# Approximate values from a learned model (not simulated directly)

Compound; Functional; Remark; Band offset VBM(first layer) − VBM(second layer) [eV]
AlAsSb (Sb fraction 0.625)/Al₀.₄₃₇₅Ga₀.₅₆₂₅As₀.₅Sb₀.₅ interface on GaAs(001); ML-HSE06+SOC; this method failed a lab check; -0.09
Al₀.₃₇₅Ga₀.₆₂₅As₀.₃₇₅P₀.₆₂₅/GaAsP (P fraction 0.875) interface on AlP(001); ML-HSE06+SOC; this method failed a lab check; -0.03
InAlP (In fraction 0.3125)/In₀.₄₃₇₅Al₀.₁₂₅Ga₀.₄₃₇₅P interface on GaAs(001); ML-HSE06+SOC; this method failed a lab check; -0.25
HgCdS (Hg fraction 0.5)/In₀.₃₇₅Al₀.₁₈₇₅Ga₀.₄₃₇₅As₀.₆₈₇₅P₀.₃₁₂₅ interface on ZnS(001); ML-HSE06+SOC; this method failed a lab check; -0.81
GaP/MgSSe (Se fraction 0.0625) interface on Ge(110); ML-HSE06+SOC; this method failed a lab check; 2.15
GaAs/InAs on GaSb(001); ML-HSE06+SOC; this method failed a lab check; 0.32
SiGe (Ge fraction 0.6875)/SiSn (Sn fraction 0.03125) interface on Si₀.₈₇₅Ge₀.₁₂₅(001); ML-HSE06+SOC; this method failed a lab check; 0.59
CdS/GaAsP (P fraction 0.4375) interface on GaAs(001); ML-HSE06+SOC; this method failed a lab check; -1.20
AlAs0.4375P0.5625/Al0.375Ga0.625As0.1875P0.8125 on AlAs(001); ML-HSE06+SOC; this method failed a lab check; -0.30
In0.3125Ga0.6875P/GaAs0.375Sb0.625 on GaAs(001); ML-HSE06+SOC; this method failed a lab check; -1.18
GaAsP (P fraction 0.5)/GaAsP (P fraction 0.75) interface on InAs(001); ML-HSE06+SOC; this method failed a lab check; 0.04
AlAsSb (Sb fraction 0.8125)/InGaSb (In fraction 0.25) interface on InAs(001); ML-HSE06+SOC; this method failed a lab check; -0.65